Within ML-r2SCAN with HSE06 band edges, the MgLa/c-BN(001) contact (remark: this method failed a lab check) is found to have an electron barrier of 3.43 eV.
Be5Au on Si(001), with segregated Pt was studied in ML-r2SCAN with HSE06 band edges (remark: this method failed a lab check), where its electron barrier equals 0.59 eV.
YB2 on ZnO(000-1) was studied in ML-r2SCAN with HSE06 band edges (remark: this method failed a lab check), where its electron barrier equals -0.10 eV.
the VB/AlGaN2(10-10) contact was studied in ML-r2SCAN with HSE06 band edges (remark: this method failed a lab check), where its electron barrier equals 1.68 eV.
the HfRh/diamond(111) contact was studied in ML-r2SCAN with HSE06 band edges (remark: this method failed a lab check), where its electron barrier equals 4.14 eV.
the ErAu/4H-SiC(000-1) contact was studied in ML-r2SCAN with HSE06 band edges (remark: this method failed a lab check; 4f levels left out), where its electron barrier equals 1.83 eV.
Within ML-r2SCAN with HSE06 band edges, Yb3Si5 on SiGe(110) (remark: this method failed a lab check) is found to have an electron barrier of 0.66 eV.
Within ML-r2SCAN with HSE06 band edges, the Ti3Au/Si(111) contact, with segregated Ge (remark: this method failed a lab check) is found to have an electron barrier of 0.33 eV.